A fitted model's guesses for real and hypothetical materials (not first-principles results).

When Hf₄PdPt₃ (I4/mmm, no. 139) is calculated with ML-r2SCAN meta-GGA, the bulk resistivity times mean free path along the axis where the product is largest is 13.3 ×10⁻¹⁶ Ω m². When AuGa₂Y (Cmcm, no. 63) is calculated with ML-r2SCAN meta-GGA, the bulk resistivity times mean free path along the axis where the product is largest is 21.8 ×10⁻¹⁶ Ω m². We ran ML-r2SCAN meta-GGA on Al6V4Ga5Ni16Pd24 (C2) and found that its bulk resistivity times mean free path along the axis where the product is largest is 38.1 ×10⁻¹⁶ Ω m². We ran ML-r2SCAN meta-GGA on Ag₃CaCu₂ (I4mm, no. 107) and found that its bulk resistivity times mean free path along the axis where the product is largest is 14.4 ×10⁻¹⁶ Ω m². When Au₃Bi₄CaSr₂ (Cm, no. 8) is calculated with ML-r2SCAN+rVV10, the bulk resistivity times mean free path along the axis where the product is largest is 147 ×10⁻¹⁶ Ω m². When RhRuSr₄ (Pmma, no. 51) is calculated with ML-r2SCAN meta-GGA, the bulk resistivity times mean free path along the axis where the product is largest is 51 ×10⁻¹⁶ Ω m². When AgPbZr (P-62m, no. 189) is calculated with ML-r2SCAN meta-GGA, the bulk resistivity times mean free path along the axis where the product is largest is 70 ×10⁻¹⁶ Ω m². When CaTi2V3 (P4/mmm) is calculated with ML-r2SCAN meta-GGA, the bulk resistivity times mean free path along the axis where the product is largest is 48.7 ×10⁻¹⁶ Ω m².